# A fitted model's guesses for real and hypothetical materials

RbCrSbO6 (space group P41, no. 76), temperature: 300 by ML-r2SCAN meta-GGA => isotropic average of the lattice thermal conductivity tensor at 300 K without isotopic disorder (phonon Boltzmann equation, r2SCAN meta-GGA) 1.4 W/(m K)